ML estimates for known or invented materials (not first-principles results).

Formula	Symmetry	System	Theory	Result
(0001) Au₂Rh₄SnGa₁₈Cd surface	P3̄m1	-	ML-RPBE	RPBE adsorption energy of OH 0.29 eV
(100) ScGaAg₂Se₄ surface	I4̄	-	ML-r2SCAN meta-GGA	r2SCAN Ead(NH₃) -1.14 eV
(112̄2) Zr₃Sc₇S₁₂ surface	P3̄	-	ML-RPBE	S adsorption energy (RPBE) -1.74 eV
(112̄3) Ce₂SiGeS₂ surface	R3̄m	-	an ML model of the study of adsorption in HSE06 (starting from r²SCAN's structures)	adsorption energy E_ads of CO calculated with the HSE06 hybrid functional -0.66 eV
BaSiO3	P21/c	(100) surface	an ML model of the study of adsorption in HSE06+D4 (starting from r²SCAN's structures)	adsorption energy of fluorine from HSE06 with the D4 dispersion correction 1.23 eV
(101̄7) V₉C₄Se₈ surface	R3̄m	-	ML-BEEF-vdW, on RPBE's structures	energy of adsorption Ead of nitrogen at the BEEF-vdW level 0.25 eV
Ti5SnSb2	I4/mcm	(100) surface	an ML model of the study of adsorption in HSE06 (starting from r²SCAN's structures)	adsorption energy E_ads of H₂O calculated with the HSE06 hybrid functional -1.21 eV
(112̄2) Nb₆TlTe₈ surface	P3̄	-	an ML model of the study of adsorption in HSE06+D4 (starting from r²SCAN's structures)	adsorption energy of hydrogen from HSE06 with the D4 dispersion correction -0.89 eV
(101̄1) Ga₂Ir₃Sr surface	P6/mmm	-	an ML model of the study of adsorption in HSE06 (starting from r²SCAN's structures)	Ead of H using HSE06 -0.94 eV
(010) Cr₆HfGe₆ surface	P1̄	-	ML-RPBE	RPBE adsorption energy of CO -1.56 eV
Ce3N2	R-3m	(0001) surface	ML-r2SCAN meta-GGA	r²SCAN adsorption energy of O -3.29 eV
(101̄1) MnNiTe₆ surface	R3̄	-	an ML model of the study of adsorption in HSE06 (starting from r²SCAN's structures)	adsorption energy E_ads of OH calculated with the HSE06 hybrid functional 0.92 eV